Within ML-r2SCAN, Cd8Y3 (C2/m) is found to have a resistivity ρ at 300 K of 31.5 μΩ-cm.
Within ML-r²SCAN+rVV10 with HSE06 band edges, the monoclinic Y2MoO6(100)/hexagonal InN(10-10) heterointerface is found to have a valence band offset of the film with respect to the substrate of -1.16 eV.
Within ML-r2SCAN, NiTi4S8 (C2/m) is found to have an estimated electronic band gap of 0.00 eV.
glassy gallium-germanium-silicon (42 at.% Ga, 32 at.% Ge and 26 at.% Si) was studied in ML-HSE06 (remark: a learned potential made the glass), where its estimated energy gap excluding band tails equals 1.85 eV.
Within ML-r2SCAN, ordered Mg0.5Cd0.5SiP2 (I-4) is found to have an isotope-pure κph at T = 300 K, averaged over directions (BTE, r2SCAN) of 14.1 W m-1 K-1.
Within ML-r²SCAN with HSE06 band edges, Si(111) contacted by ScIn3 (remark: this method failed a lab check) is found to have an electron Schottky barrier of 0.27 eV.
ordered Te1.5S1.5As2N2 (P21) was studied in ML-GW (G0W0@r²SCAN), where its estimated electronic band gap equals 1.85 eV.
Cu7AuAl8O16 (P-6m2) was studied in ML-HSE06, where its formation energy from the elements equals -2.15 eV/atom.
Within ML-r2SCAN, V5Ge3B (P63/mcm) is found to have a plasma frequency of 2.29 eV.
Within ML-r2SCAN, the Cu(Sr) alloy at 400 K is found to have a Gibbs free energy of grain boundary segregation of -2.00 eV.
Ta3Zn3CN5 (R-3m) was studied in ML-r2SCAN, where its elastic shear modulus equals 113 GPa.
Y migration by the vacancy mechanism in La5Y5Ag2Ru8 (Immm) (path: the easiest) was studied in ML-r²SCAN+rVV10 on a learned potential's paths, where its activation energy for migration equals 1.08 eV.
Within ML-r²SCAN+rVV10, amorphous Hf53O38Ti9 at 1.875 g/cm³ (remark: a learned potential made the glass) is found to have a formation energy of -2.15 eV/atom.
Within ML-r²SCAN+U, a (10-12) slab of Ni4Sb2O9 (P-3c1) is found to have a VBM depth below vacuum of 6.29 eV.
Within an ML model of a dielectric-dependent hybrid with spin–orbit coupling, SrHf0.25Ti0.75O3/LaScO3, coherently strained to (001)-oriented BaTiO3 (remark: this method failed a lab check) is found to have a conduction band offset of the second layer with respect to the first layer of 2.48 eV.
Within ML-r2SCAN, amorphous Mg83Zr17 (remark: a learned potential made the glass) is found to have a formation energy of 0.11 eV/atom.
Within ML-r2SCAN, amorphous Al2O3 with a largely disordered Zr3Ti overlayer (remark: a learned potential made the glass; this method failed a lab check) is found to have an effective metal work function of 3.60 eV.
The point defect Te_Sb in SbPO4 (P21/m) was studied in ML-r²SCAN+rVV10 with HSE06 band edges (remark: further charges may be stable), where its trap level Et − Ev (0/−) equals 3.30 eV.
β-Al0.75In0.25GaO3/β-Al1.25In0.25Ga0.5O3, coherently strained to (010)-oriented β-In0.25Ga1.75O3 was studied in an ML model of a dielectric-dependent hybrid with spin–orbit coupling (remark: this method failed a lab check), where its valence band offset of the first layer with respect to the second layer equals 0.15 eV.
Within ML-r2SCAN, K2ZnB6O11 (C2/c) (at 300 kelvin) is found to have an isotope-pure lattice thermal conductivity (LTC) of 1.30 W m-1 K-1.
Within ML-r²SCAN+rVV10 with HSE06 band edges, Bi(0001) on Zr-ended SrZrO3(101) (orthorhombic perovskite structure) is found to have an electron Schottky barrier of 2.61 eV.
The point defect Mg_In in In2O3 (R-3c) was studied in ML-DD-RSH-CAM (remark: further charges may be stable), where its trap level Et − Ev (+/0) equals 0.97 eV.
the tetragonal HgCdTe2(001) [zincblende (100)]/hexagonal PbI2(0001) [4H polytype] heterointerface was studied in ML-r²SCAN+rVV10 with HSE06 band edges, where its valence band offset of the film with respect to the substrate equals 1.60 eV.
O vacancy (v_O) diffusion in Y3GaO6 (R-3) (ion charge: -2, path: the easiest) was studied in ML-r²SCAN on a learned potential's paths, where its activation energy for migration equals 0.84 eV.